crystal & symmetry & functional & remark & estimated E$_{onset}$ − E$_{g}$ [eV] \\
\hline
Sr$_{2}$H$_{3}$I & Imm2 & ML-r2SCAN shifted to the HSE06 gap & - & 0.444 \\
InSb$_{3}$I$_{18}$ & P-3 & ML-r2SCAN+rVV10 shifted to the HSE06 gap & - & 0.160 \\
TlCuTaCl6 & C2 & ML-r2SCAN+rVV10 shifted to the HSE06 gap & - & 0.078 \\
TaLaCa$_{2}$O$_{6}$ & I-42d & ML-r2SCAN shifted to the HSE06 gap+SOC & - & 0.195 \\
CoLi$_{2}$Rb$_{2}$O$_{4}$ & P-1 & ML-r2SCAN+U shifted to the HSE06 gap & - & 0.034 \\
SrTe$_{5}$Ru$_{2}$ & C2/c & ML-r2SCAN shifted to the HSE06 gap & - & 0.328 \\
Ca$_{2}$CuO$_{6}$H$_{6}$ & P2$_{1}$/c & ML-r2SCAN shifted to the HSE06 gap & - & 0.141 \\
Ga2S3 & P-31c & ML-r2SCAN+rVV10 shifted to the HSE06 gap & - & 0.455 \\
Sn$_{6}$Al$_{6}$Li$_{2}$O$_{27}$ & P-1 & ML-r2SCAN shifted to the HSE06 gap & - & 0.338 \\
PdCrSr$_{2}$O$_{6}$ & I4/m & ML-r2SCAN+U shifted to the HSE06 gap & - & 0.171 \\
SnLuCsF$_{8}$ & F222 & ML-r2SCAN shifted to the HSE06 gap & - & 0.274 \\
C$_{32}$H$_{22}$F$_{2}$N$_{6}$NiO$_{4}$ & P-1 & ML-r2SCAN+rVV10 shifted to the HSE06 gap & - & 0.136 \\
Rb2SBr4 & I4/mmm & ML-r2SCAN+rVV10 shifted to the HSE06 gap & - & 0.609 \\
C$_{7}$H$_{7}$TeS$_{4}$W & P-1 & ML-r2SCAN+rVV10 shifted to the HSE06 gap & - & 0.084 \\
PdK$_{2}$F$_{6}$ & P-3m1 & ML-r2SCAN shifted to the HSE06 gap & - & 0.179 \\
Ga$_{5}$H$_{6}$AgTiO$_{3}$ & P2$_{1}$/c & ML-r2SCAN+rVV10 shifted to the HSE06 gap & - & 0.258 \\
BiBeRb & P4/nmm & ML-r2SCAN+rVV10 shifted to the HSE06 gap & - & 0.229 \\
CuNa$_{2}$O$_{2}$ & Immm & ML-r2SCAN shifted to the HSE06 gap & - & 0.282 \\
C$_{4}$F$_{3}$Cl$_{2}$NS & Pmn2$_{1}$ & ML-r2SCAN+rVV10 shifted to the HSE06 gap & - & 0.072 \\
Ca4Fe3O9 & P321 & ML-r2SCAN+U shifted to the HSE06 gap & - & 0.080 \\
BiBa$_{3}$N$_{2}$ & Cmcm & ML-r2SCAN+rVV10 shifted to the HSE06 gap & - & 0.219 \\
NpFr$_{14}$Se$_{7}$Br$_{32}$ & I4/mmm & ML-r2SCAN+rVV10 shifted to the HSE06 gap & - & 0.271 \\
TiBr$_{2}$Cl & Amm2 & ML-r2SCAN+U+rVV10 shifted to the HSE06 gap & - & 0.143 \\
Mg$_{16}$OS$_{15}$ & I-43m & ML-r2SCAN shifted to the HSE06 gap & - & 0.040 \\
Ho4SnO8 & Pmm2 & ML-r2SCAN+U shifted to the HSE06 gap & 4f levels left out & 0.415 \\
RuSr$_{2}$CsO$_{5}$ & Pmmn & ML-r2SCAN shifted to the HSE06 gap & - & 0.091 \\
TlRb$_{5}$I$_{6}$ & C2/m & ML-r2SCAN shifted to the HSE06 gap+SOC & - & 0.008 \\
Sr3NF3 & Pm-3m & ML-r2SCAN shifted to the HSE06 gap & - & 0.069 \\
ErSr$_{3}$SbO$_{7}$ & I4mm & ML-r2SCAN+U shifted to the HSE06 gap & 4f levels left out & 0.814 \\
IrNiBa$_{2}$O$_{6}$ & R-3m & ML-r2SCAN shifted to the HSE06 gap & - & 0.077 \\
NpAgRbO$_{4}$ & I4mm & ML-r2SCAN shifted to the HSE06 gap & - & 0.551 \\
Cd$_{2}$Tl$_{2}$ScYTe$_{6}$ & P2/m & ML-r2SCAN+rVV10 shifted to the HSE06 gap & - & 0.890 \\